a-Sc0.9Lu0.1O1.5/InP insulator-semiconductor interface by ML-r2SCAN with hybrid band edges (remark: a learned potential made the glass; this method failed a lab check) => conduction band lineup (Sc0.9Lu0.1O1.5 measured from InP) 2.6 eV
tetragonal Pd8Sn2Ge(111) (P4/mmm, #123) by ML-DFT-r2SCAN => surface formation energy 1.4 J/m2
TiMg (Fd-3m), Ti migration by the vacancy mechanism, path: the easiest by ML-r2SCAN on a learned potential's paths => E_mig 0.6 eV
amorphous Si59La21B15Zr5 oxynitride with 39% N by ML-r2SCAN+rVV10 (remark: a learned potential made the glass) => formation energy -2.3 eV atom⁻¹
amorphous Ta21Si22Te57 by ML-r2SCAN+rVV10 (remark: a learned potential made the glass) => formation energy -0.2 eV atom⁻¹
orthorhombic LiCoAs3O9 (P2_12_12_1, #19) by ML-DFT-HSE06 => predicted energy gap 3.7 eV
1L-BiOCl/ZrSiSe interface by ML-r2SCAN+rVV10 => W_ad (unrelaxed) 0.2 J/m2
monoclinic GaTi2SbO8(11-1) (P2/c, #13) by ML-DFT-r2SCAN => E_vac − E_VBM 7.8 eV
rhombohedral TaCo4Be3 (R-3m, #166) by ML-DFT-r2SCAN => predicted energy gap 0.0 eV
C5H4N2O5Ca (P21/c) by ML-r2SCAN+rVV10 => modulus of elasticity in shear 18 GPa
rhombohedral B7AlO12(21-34) (R-3, #148) by an ML model of the study of adsorption in HSE06+D4 (starting from r2SCAN's structures) => S* adsorption energy ΔE_ads (hybrid DFT, HSE06+D4) 1.1 eV
CoF2 (P42/mnm) by ML-r2SCAN+U and HSE06 => static dielectric constant 5.8
tetragonal AuAlTe2 (I-42d, #122), V_{Au} center by ML-r2SCAN with HSE06 band edges (remark: further charges may be stable) => (0/+) defect level above the top of the valence band 0.0 eV
cubic K8HfSb4 (Fd-3m, #227) by ML-DFT-HSE06 => predicted energy gap 1.9 eV
hexagonal YHf2Sc3In6Pd12 (P6/mmm, #191) by ML-DFT-r2SCAN => formation energy from the elements -0.8 eV atom⁻¹
Sn3Ge5Si2O20 (Cmm2), (110) surface by ML-DFT-r2SCAN => surface formation energy 1.2 J/m2
monoclinic silver antimony sulfide (C2/c, #15) by ML-DFT-r2SCAN => predicted energy gap 1.6 eV
orthorhombic HfZnAlGe (Pmmm, #47), interchange of one Zn atom and one Al atom, charge: 0 by ML-DFT-r2SCAN => energy required to interchange two atoms on nearby lattice sites 0.0 eV
Si-In-Y-O-N glass (cation ratio Si:In:Y = 49:29:22, N/(N+O) = 0.35) by ML-DFT-r2SCAN (remark: a learned potential made the glass) => formation energy -2.2 eV atom⁻¹
cubic K2SiF6(110)/orthorhombic As2O5(100) stack by ML-r2SCAN+rVV10 (remark: this method failed a lab check) => work of separation 0.4 J/m2
Y2Te3 (Ia-3) by ML-DFT-r2SCAN (remark: without LO-TO splitting) => highest-frequency Γ mode without LO–TO splitting 181 1/cm
Sr2Ca3Ni5F20 (Cmc21) by ML-r2SCAN+U (remark: without LO-TO splitting) => highest-frequency Γ mode without LO–TO splitting 529 1/cm
amorphous Sb58Ti42 oxynitride with 35% N by ML-DFT-HSE06 (remark: a learned potential made the glass) => predicted E_g including tail states 2.6 eV
orthorhombic Hf2CrNi(100) (Aea2, #41) by ML-DFT-r2SCAN => work function φ 3.7 eV